| crystal | space group | system | method | remark | transition level above valence band (+1/0) [eV] |
|---|---|---|---|---|---|
| ordered Hg0.5Cd0.25Zn0.25S | I-42m, #121 | N-on-S substitution (N_S) | ML-hybrid DFT (HSE06) | further charges may be stable | 0.3 |
| BC2P | Pna2_1, #33 | interstitial H (H_i) | ML-hybrid DFT (HSE06) | further charges may be stable | 1.7 |
| Ge3N4 (trigermanium tetranitride) | Fd-3m, #227 | N-on-Ge antisite (N_Ge) | ML-hybrid DFT (HSE06) | further charges may be stable | 1.6 |
| ordered inverse spinel dimagnesium titanate | - | Ta-on-Ti substitution (Ta_Ti) | ML-DD-RSH-CAM | further charges may be stable | 5.5 |
| ordered Sn0.5Ge0.5S | R3m, #160 | Ga-on-Ge substitution (Ga_Ge) | ML-r2SCAN+rVV10 with HSE06 band edges | further charges may be stable | 0.2 |
| GaAs (gallium monoarsenide) | P6_3mc, #186 | native As interstitial (As_i) | ML-DD-RSH-CAM | further charges may be stable | 0.6 |
| BaCuScTe2Se | Cmcm | Mg on Cu's site | ML-hybrid DFT (HSE06) | further charges may be stable | 1.0 |
| CsRbGeTeS2 | P-1 | S vacancy | ML-hybrid DFT (HSE06) | further charges may be stable | 0.4 |